Surrogate-model predictions for known or invented materials (not simulated directly)

Calculations on a C₁₂H₁₆ClCuN₄O₅(1-10) slab (P-1, No. 2) (from the bulk band edges) with ML-r2SCAN+rVV10 yield an ionization potential of 5.19 eV.

Calculations on a BaCrP₂S₇(001) slab (P-1, No. 2) (from the bulk band edges) with ML-HSE06 yield an ionization potential of 6.07 eV.

Calculations on β-Al₁.₅In₀.₂₅Ga₀.₂₅O₃/β-Ga₁.₂₅Al₀.₇₅O₃ on a (001) β-Al₀.₂₅Ga₁.₇₅O₃ substrate with an ML model of a dielectric-dependent hybrid+SOC (remark: this method failed a lab check) yield a ΔE_c (β-Al₀.₇₅Ga₁.₂₅O₃ relative to β-Al₁.₅In₀.₂₅Ga₀.₂₅O₃) of -0.23 eV.

Calculations on Fm-3m TiN(100) on R-3m YOF(0001) with ML-r2SCAN+rVV10 (remark: this method failed a lab check) yield an interfacial work of separation of 0.53 J m-2.

With ML-r2SCAN+U, we obtain for Ca₂ScWO₆ (P2₁/c, No. 14) a compression modulus of 168 GPa.

Calculations on SiGe(110) covered by YIn with ML-r²SCAN yield an interfacial energy σ of -0.25 J m-2.

Calculations on the Os(0001)/ZrNCl monolayer contact with ML-r2SCAN+rVV10 with HSE06 band edges (remark: this method failed a lab check) yield an E_c − E_F at the interface of 0.36 eV.

Calculations on YGa2 on Cd2SeTe(001) with ML-r2SCAN with HSE06 band edges (remark: this method failed a lab check) yield an E_c − E_F at the interface of -0.17 eV.

With ML-r²SCAN, we obtain for Na2Ba2O3 (I4/mmm) a formation energy of -2.09 eV per atom.

Calculations on amorphous C70B20Al10 at 2.565 g/cm³ with ML-r2SCAN+rVV10 (remark: a learned potential made the glass) yield a Young's modulus of 310 GPa.

With ML-r2SCAN+rVV10, we obtain for a-Zr₈₈H₁₂ (density 2.259 g/cm³) (remark: a learned potential made the glass) a formation energy E_f of 0.03 eV per atom.

Calculations on oxygen substituting for phosphorus (O(P)) in BaP₁₀ (Cmc2₁, No. 36) with ML-HSE06 (remark: further charges may be stable) yield a (0/+) donor level above the valence band of 0.97 eV.

With ML-r²SCAN, we obtain for Fr₃RbGe₄P₄ (P6₃mc, No. 186) a compression modulus of 27.5 GPa.

With ML-r²SCAN, we obtain for Nb6CoIr (I4/mmm) an estimated VBM–CBM gap of 0.00 eV.

With ML-r2SCAN+rVV10, we obtain for amorphous 81.7TiO₂-18.3Y₂O₃ (mol%) (remark: a learned potential made the glass) a dens. of 4.40 g/cm3.

With ML-r²SCAN, we obtain for HgCd₄Te₅ (I-4, No. 82) an ε_elec from r2SCAN of 8.5.

Calculations on Cu₃AsSe₃Te (Cm, No. 8) with ML-r²SCAN (remark: without LO-TO splitting) yield a highest Γ-point phonon frequency of 227 cm⁻¹.

With ML-r2SCAN+rVV10 with HSE06 band edges, we obtain for an Ag(001)/PbF₂(110) (fluorite structure) stack an E_c − E_F at the interface of 2.26 eV.

With ML-r2SCAN+rVV10 with HSE06 band edges, we obtain for V on Bi's site in CsBiP2S6 (P21) (in the growth that favours it most) (remark: further charges may be stable) a formation energy with the Fermi level at midgap of 0.84 eV.

With an ML model of the study of a defect (r2SCAN, against HSE06's band edges), we obtain for germanium substituting for bismuth (Ge(Bi)) in bismuth metasilicate (Cmc2₁, No. 36) (remark: further charges may be stable) a defect formation enthalpy at mid-gap E_F under the growth conditions most favourable to the defect of 2.08 eV.

Calculations on amorphous Fe80Zr20 oxynitride with 50% N with ML-r²SCAN (remark: a learned potential made the glass) yield a low-frequency dielectric constant of 20.5.

Calculations on a vacant phosphorus site (Va(P)) in Na₂Ge₃P₃ (C2/m, No. 12) (at the chemical potential limit most favorable to the defect) with ML-r2SCAN with HSE06 band edges (remark: further charges may be stable) yield a formation energy with the Fermi level at midgap of 1.53 eV.

Calculations on La2Ni2O5 (C2/m) with ML-r2SCAN and HSE06 yield an ε_inf of 4.69.

With ML-r²SCAN, we obtain for a neutral vacant sulfur site (Va(S)) in Mo₁₅S₁₉ (P6₃/m, No. 176) (S-rich) an E_form of 2.57 eV.

With ML-r2SCAN+rVV10, we obtain for MnPt₃O₈ (R-3m, No. 166) (remark: without LO-TO splitting) a highest Γ-point phonon frequency of 611 cm⁻¹.

Calculations on Hg₃Te₂Se (C2, No. 5) with ML-r²SCAN yield a conduction-band effective mass of 0.208 m₀.

Calculations on CuZr2N3 (R3m) with ML-r²SCAN yield a formation energy of -1.32 eV per atom.

With ML-r2SCAN+rVV10, we obtain for a-La₀.₇₆Zr₀.₂₄O₁.₀₈N₀.₃₆ (remark: a learned potential made the glass) a dens. of 6.00 g/cm3.

Calculations on Co₈₃Ni₇Sb₁₀ metallic glass with ML-r²SCAN (remark: a learned potential made the glass; the modulus is about 15% above a fully relaxed glass's) yield a Young's modulus of 131 GPa.

Calculations on Sc₃Al₄CuAg₂Pd₂ (I-4m2, No. 119) with ML-r²SCAN yield a plasma frequency of 4.28 eV.

With ML-r²SCAN, we obtain for a-Si₀.₆₅Sr₀.₂₁Al₀.₁₄O₁.₅₂₂N₀.₁₃₂ (remark: a learned potential made the glass) an estimated band gap E_g including band-tail states of 3.88 eV.

Calculations on Li₂Ta₄O₁₁ (R-3c, No. 167) with ML-r²SCAN (remark: without LO-TO splitting) yield a highest Γ-point phonon frequency of 922 cm⁻¹.